Values estimated by a neural network:

With ML-r2SCAN, we obtain for copper metaborate (No. 7) a G of 116 GPa. Calculations on AgZn₂AlS₄ (No. 82) (T = 300 K) with ML-r2SCAN yield a lattice contribution to thermal conductivity in the isotopically pure limit of 4 W m⁻¹ K⁻¹. With ML-r2SCAN, we obtain for Nb4GeFe3 (P-4m2) an estimated bandgap energy of 0.0 eV. With ML-HSE06, we obtain for Fe₂Mo₂O₇ (No. 15) an electronic dielectric constant of 5.4.